Approximate values from a learned model for real and hypothetical materials (not first-principles results)

| Formula | Space group | Case | Functional | Remark | Result |
|---|---|---|---|---|---|
| interface of Na<sub>0.5</sub>K<sub>0.5</sub>SbO<sub>3</sub> with AgNbO<sub>3</sub>, strained to NdGaO<sub>3</sub> (001) | - | - | an ML model of a dielectric-dependent hybrid + spin-orbit coupling | this method failed a lab check | valence band offset E<sub>v</sub>(K<sub>0.5</sub>Na<sub>0.5</sub>SbO<sub>3</sub>) − E<sub>v</sub>(AgNbO<sub>3</sub>) -1.7 eV |
| Ac<sub>3</sub>FeO<sub>6</sub> | R-3 | - | ML-r²SCAN | without LO-TO splitting | top zone-centre optical mode 568 cm^-1 |
| LaCu<sub>3</sub>Al<sub>2</sub>Ta<sub>2</sub>O<sub>12</sub> | Pn-3 | neutral O vacancy, O-rich limit | ML-r²SCAN | - | E<sub>form</sub> 4.8 eV |
| cubic LuMg(100)/SiC(110) [F-43m] contact | - | - | ML-r²SCAN+rVV10 with HSE06 band edges | this method failed a lab check | E<sub>c</sub> − E<sub>F</sub> at the interface 0.7 eV |
| NiFeF<sub>4</sub> (110) surface | Cmmm | from the bulk band edges | ML-r²SCAN+U | - | valence band maximum below the vacuum level 6.0 eV |
| LiBaCu | P4/nmm | - | ML-r²SCAN | - | shear elastic modulus 8 GPa |
| Ba<sub>5</sub>Sr<sub>2</sub>Ca<sub>6</sub>Mg<sub>2</sub>Zn<sub>2</sub> | P1 | - | ML-r²SCAN+rVV10 | - | shear elastic modulus 8 GPa |
| C<sub>12</sub>H<sub>28</sub>O<sub>4</sub>P<sub>2</sub>TeS<sub>4</sub> | P-1 | - | ML-r²SCAN+rVV10 | - | hole effective mass m<sub>h</sub>* 12 mₑ |
| Zn6IrGa2 | P-62m | - | ML-r²SCAN | - | bulk modulus 104 GPa |
| YAlMo<sub>7</sub>C<sub>5</sub> | P2<sub>1</sub>2<sub>1</sub>2 | (C_Mo + Mo_C) defect complex, charge: 0 | ML-r²SCAN | - | formation energy of a close antisite pair 6.9 eV |
| AgCd<sub>2</sub>GaS<sub>4</sub> | I-42m | In-for-Cd substitution, defect formation energy minimized over growth conditions | ML-r²SCAN with HSE06 band edges | further charges may be stable | formation energy with the Fermi level at midgap -0.1 eV |
| interface of Cd<sub>0.5625</sub>Zn<sub>0.4375</sub>Se with InAs, strained to InP (001) | - | - | ML-HSE06 + spin-orbit coupling | this method failed a lab check | conduction band offset E<sub>c</sub>(InAs) − E<sub>c</sub>(Zn<sub>0.4375</sub>Cd<sub>0.5625</sub>Se) -0.4 eV |